ML-r²SCAN predicts that YSc3TlRh3 intermetallic [Amm2] has an rms electron group velocity at EF of 3.66 ×10⁵ m/s.
ML-r2SCAN+rVV10 predicts that Sr2CaSbN [P4/mmm] has a phonon free energy Fph(200 K) of 4.1 meV/atom.
ML-r²SCAN predicts that Sc4In intermetallic [I4/m] has a reflectivity (633 nm) of 54.3 %.
ML-r²SCAN predicts that LaMg3Co intermetallic [Pm-3m] has a reflectivity (550 nm) of 50.8 %.